Estimated by a model fitted to DFT

alpha-quartz SiO2 [P3221, No. 154], tellurium-barium pair (TeO–BaSi) | ML-estimated HSE (remark: shallow levels aren't counted) | transition level above valence band (-1/-2) 5.03 eV
HfZrO4 [Pc], Mg on Zr's site next to Si on Hf's site, an ordered alloy | surrogate HSE (remark: shallow levels aren't counted) | transition level above valence band (-2/-3) 5.27 eV
sinoite (Si2N2O), rhenium-gallium pair (ReSi–GaSi) | estimated HSE (remark: shallow levels aren't counted) | transition level above valence band (-1/-2) 5.34 eV
2H-MoS2 [P63/mmc, No. 194], tungsten-boron pair (WMo–BMo) | estimated HSE (remark: shallow levels aren't counted) | transition level above valence band (0/-1) 0.24 eV
rutile GeO2 [P42/mnm, No. 136], lithium-fluorine pair (LiGe–FO) | surrogate HSE (remark: shallow levels aren't counted) | transition level above valence band (0/-1) 1.08 eV
InGaZnO4 [P2/m], Ag on Ga's site next to N on O's site, an ordered alloy | ML-HSE (remark: shallow levels aren't counted) | transition level above valence band (+3/+2) 1.18 eV
cubic Y2O3, sodium-boron pair (Na_i–B_Y) | surrogate HSE (remark: shallow levels aren't counted) | transition level above valence band (+1/0) 4.74 eV
monoclinic ZrO2, iron-gallium pair (Fe_i–Ga_O) | ML-estimated HSE (remark: shallow levels aren't counted) | transition level above valence band (+3/+2) 2.43 eV
bromellite (BeO), strontium-lanthanum pair (SrBe–LaBe) | ML-estimated HSE (remark: shallow levels aren't counted) | transition level above valence band (+2/+1) 0.63 eV
zinc-blende GaAs [F-43m, No. 216], silicon-calcium pair (SiAs–CaGa) | ML-estimated HSE (remark: shallow levels aren't counted) | transition level above valence band (-1/-2) 0.63 eV
HfO2 [Pca21], C on Hf's site next to interstitial vanadium (V, which isn't a vacancy) | estimated HSE (remark: shallow levels aren't counted) | transition level above valence band (+1/-1) 3.82 eV
beta-Ga2O3, vacancy-antimony pair (VGa–SbGa) | estimated HSE (remark: shallow levels aren't counted) | transition level above valence band (+1/0) 1.43 eV
wurtzite ZnO, chlorine-nitrogen pair (Cl_i–N_O) | ML-HSE (remark: shallow levels aren't counted) | transition level above valence band (+3/+1) 0.06 eV
rhombohedral LaAlO3 [R-3c, No. 167], chromium-indium pair (Cr_i–In_La) | ML-estimated HSE (remark: shallow levels aren't counted) | transition level above valence band (+1/0) 4.06 eV
diamond (C), tin-rhenium pair (SnC–ReC) | ML-HSE (remark: shallow levels aren't counted) | transition level above valence band (+1/0) 3.67 eV
zinc-blende Si0.5Ge0.5 [F-43m, No. 216], oxygen-copper pair (OSi–CuGe), chemically ordered alloy | ML-HSE (remark: shallow levels aren't counted) | transition level above valence band (+1/0) 0.14 eV